Estimated by a model fitted to DFT

orthorhombic CrB(010)/tetragonal TiAl(001) | ML-estimated r2SCAN+rVV10 | work of separation 6.77 J/m²
N-terminated Ti$_3$AlN(111)–Os(0001) interface | ML-estimated r2SCAN+rVV10 (remark: this method has passed no lab check, and failed one on pairs that react) | work of separation 4.54 J/m²
1T'-MoTe$_2$(001)/tetragonal Mo$_5$Si$_3$(110) | ML-estimated r2SCAN+rVV10 | work of separation 1.51 J/m²
fcc Cu(110)/tetragonal Hf$_2$Si(211) | ML-estimated r2SCAN+rVV10 | work of separation 3.52 J/m²